ML estimates for possibly hypothetical materials (not first-principles results)

When amorphous aluminum silicon zirconium oxide (Si/(Al+Si+Zr) = 0.34, Zr/(Al+Si+Zr) = 0.05) is calculated with ML-DFT (r2SCAN) (remark: a learned potential made the glass), the static dielectric constant ε$_0$ is 7.15.